Within ML-r2SCAN+rVV10, cubic Co3CdS4 (P-43m, no. 215) is found to have an electron band mass of 1.9 mₑ.
Within ML-r2SCAN+U, orthorhombic Ni2Gd2O5 (Pnnm, no. 58) is found to have an electron band mass of 3 mₑ.
triclinic C4H10N14O3 (P-1, no. 2) was studied in ML-r2SCAN+rVV10, where its electron band mass equals 13 mₑ.
Within ML-r2SCAN+U, triclinic InMn8K7Cs7F47 (P-1, no. 2) is found to have an electron band mass of 28 mₑ.
Within ML-r2SCAN, without spin-orbit coupling, over all directions, monoclinic Bi3SrSb3Te10 (C2/m, no. 12) is found to have an electron band mass of 0.19 mₑ.
Within ML-r2SCAN+rVV10, monoclinic Bi2CeNa3Te6 (C2/m, no. 12) is found to have an electron band mass of 3 mₑ.
Within ML-r2SCAN, monoclinic Ga12Na32Rb4As21P3 (C2, no. 5) is found to have an electron band mass of 0.18 mₑ.
Within ML-r2SCAN+rVV10, C4H14Br2Ta2O (C2/c) is found to have an electron band mass of 7 mₑ.